Estimates, from a fitted model

Each compound, then its ML-estimated total thermal conductivity [W m⁻¹ K⁻¹]
Cu0.75Ag0.19Au0.01InTe2, 1.85
ScAgS2, 1.37
NaSrNi2Cl7 (Fd-3m), 1.00
BeSnP2, 19.3
BaNa2Zn10Sb8, 1.10
HfV0.8Cr0.2P, 7.7
MgSnP2, 7.8
Y0.17Zr0.83O1.926, 2.07